Estimated by a model fitted to DFT

crystal & method & remark & work of separation [J/m²] \\
\hline
titanium disilicide (001) (Cmcm)/titanium aluminide (001) (P4/mmm) junction & estimated r²SCAN+rVV10 & - & 4.61 \\
chromium monoboride (111) (Cmcm)/carbon(111) (Fd$\bar{3}$m) junction & estimated r²SCAN+rVV10 & this method failed a lab check: work of separation & 4.82 \\